Q: What does ML-r2SCAN+rVV10 give for amorphous Ge37Te23Se24S16 (remark: a learned potential made the glass)?
A: The elastic modulus is 21.5 GPa.

Task: estimate the ML-r2SCAN meta-GGA result for amorphous Ga54Ca46 (remark: a learned potential made the glass; the modulus is about 15% above a fully relaxed glass's).
Answer: elastic modulus 41.5 GPa

Task: estimate the ML-r2SCAN meta-GGA result for amorphous Ni68Hf13B19 (remark: a learned potential made the glass; the modulus is about 15% above a fully relaxed glass's).
Answer: elastic modulus 137 GPa

Q: What does ML-r2SCAN+rVV10 give for amorphous Ga59Te41 (remark: a learned potential made the glass)?
A: The elastic modulus is 46.1 GPa.

Task: estimate the ML-r2SCAN+rVV10 result for amorphous Hf0.57Al0.24Si0.19O1.298N0.388 (remark: a learned potential made the glass).
Answer: elastic modulus 149 GPa

Q: What does ML-r2SCAN+rVV10 give for amorphous Ge20Sb12Si20Se48 (remark: a learned potential made the glass)?
A: The elastic modulus is 24.7 GPa.

Task: estimate the ML-r2SCAN+rVV10 result for amorphous Ge37As14Te49 (remark: a learned potential made the glass).
Answer: elastic modulus 26.0 GPa

Task: estimate the ML-r2SCAN+rVV10 result for amorphous 41.8Ta2O5·39.7TiO2·18.4TeO2 (remark: a learned potential made the glass).
Answer: elastic modulus 89 GPa

Task: estimate the ML-r2SCAN+rVV10 result for amorphous 72.4In2O3·27.6HfO2 (remark: a learned potential made the glass).
Answer: elastic modulus 113 GPa

Q: What does ML-r2SCAN+rVV10 give for amorphous In49Sn47Ba4 oxide (remark: a learned potential made the glass)?
A: The elastic modulus is 113 GPa.

Q: What does ML-r2SCAN+rVV10 give for amorphous Ga32Te25Se43 (remark: a learned potential made the glass)?
A: The elastic modulus is 27.4 GPa.

Q: What does ML-r2SCAN+rVV10 give for amorphous Zr84Ni6H10 (1.978 g/cc) (remark: a learned potential made the glass)?
A: The elastic modulus is 69 GPa.

Q: What does ML-r2SCAN meta-GGA give for amorphous Mn63B27Ta10 (remark: a learned potential made the glass; the modulus is about 15% above a fully relaxed glass's)?
A: The elastic modulus is 166 GPa.

Q: What does ML-r2SCAN+rVV10 give for amorphous Sr58Co33O9 (1.941 g/cc) (remark: a learned potential made the glass)?
A: The elastic modulus is 27.4 GPa.

Q: What does ML-r2SCAN+rVV10 give for amorphous Ge32Sb44Te19S5 (remark: a learned potential made the glass)?
A: The elastic modulus is 34.5 GPa.

Task: estimate the ML-r2SCAN+rVV10 result for amorphous 54HfO2·46PbO (remark: a learned potential made the glass).
Answer: elastic modulus 64 GPa

Task: estimate the ML-r2SCAN+rVV10 result for amorphous Si66Zn29Co5 oxide (remark: a learned potential made the glass).
Answer: elastic modulus 64 GPa

Q: What does ML-r2SCAN+rVV10 give for amorphous Ga12Se63In25 (remark: a learned potential made the glass)?
A: The elastic modulus is 31.3 GPa.

Q: What does ML-r2SCAN+rVV10 give for amorphous Si0.67Sr0.22Ba0.11O1.32N0.233 (remark: a learned potential made the glass)?
A: The elastic modulus is 72 GPa.

Task: estimate the ML-r2SCAN+rVV10 result for amorphous Zr86Cr14 oxide (remark: a learned potential made the glass).
Answer: elastic modulus 129 GPa

Q: What does ML-r2SCAN+rVV10 give for amorphous Ga18Ge20S44Se18 (remark: a learned potential made the glass)?
A: The elastic modulus is 28.2 GPa.

Q: What does ML-r2SCAN meta-GGA give for amorphous Ca79Ti15W6 (remark: a learned potential made the glass; the modulus is about 15% above a fully relaxed glass's)?
A: The elastic modulus is 19.6 GPa.

Q: What does ML-r2SCAN+rVV10 give for amorphous Zn0.64La0.36O0.787N0.262 (remark: a learned potential made the glass)?
A: The elastic modulus is 80 GPa.

Task: estimate the ML-r2SCAN+rVV10 result for amorphous Al65K14Hf14Co7 oxide (remark: a learned potential made the glass).
Answer: elastic modulus 111 GPa